Q: What does ML-r²SCAN give for Zr2V8Cu2Ge3C6 (P63/mmc)?
A: The unscreened plasma frequency is 2.31 eV.

Q: What does ML-r²SCAN give for Tb$_{2}$GeSiH$_{2}$ (No. 38)?
A: The r2SCAN plasma frequency is 3.28 eV.